## Ta₂B deposited on InGaP₂ (110)
ML-DFT (r2SCAN) results
interfacial energy σ: 1.00 J m-2

## Cd8Sn8Sb15Te in C2
ML-HSEsol results
predicted energy gap: 0.00 eV

## GaZr₄Se₈ in #166
ML-r²SCAN+rVV10 results
plasma frequency: 2.16 eV

## Ta₃Si₃Ni₂Pt₄ in #225
ML-r²SCAN, from the Fermi surface results
direction-averaged plasma frequency: 2.19 eV

## TiNbP in #62, neutral Ti monovacancy (VTi), Ti-rich regime
ML-DFT (r2SCAN) results
formation energy: 2.72 eV

## Mg on amorphous SiO2
ML-DFT (r2SCAN) results
remark: a learned potential made the glass; this method failed a lab check
EWF: 3.37 eV

## Cd₂BeSe₃ in #36
ML-r²SCAN+rVV10 results
elastic shear modulus: 23.1 GPa

## PbHfO₃/Pb₀.₅Sr₀.₅SnO₃ interface, coherently strained to (001)-oriented LaInO₃
an ML model of a dielectric-dependent hybrid + SOC results
remark: this method failed a lab check
band offset VBM(PbHfO₃) − VBM(Sr₀.₅Pb₀.₅SnO₃): 0.41 eV